Within ML-HSE06, Y_Mg in anti-bixbyite Mg3P2 (remark: further charges may be stable) is found to have a (1+/0) level relative to the valence band maximum of 2.19 eV.
V_O in Mo4Bi3AlBaO16F6 in P-1 was studied in ML-r2SCAN with HSE06 band edges (remark: further charges may be stable), where its (1+/0) level relative to the valence band maximum equals 3.66 eV.
F_S in NbAgRb2S4 in Fddd (in the growth that favours it most) was studied in ML-r2SCAN+rVV10 with HSE06 band edges (remark: further charges may be stable), where its formation energy for E_F in the middle of the band gap equals 1.74 eV.
Within ML-r2SCAN, Mn2V3Si6Ru6W3 in P-6m2 is found to have a plasma frequency of 2.17 eV.